A fitted model's guesses for materials that may not exist:

[ML-r2SCAN with HSE06 band edges] Li2AcAlS4 [P3121], Li vacancy (remark: further charges may be stable): (0/-) defect level above the top of the valence band = 0.85 eV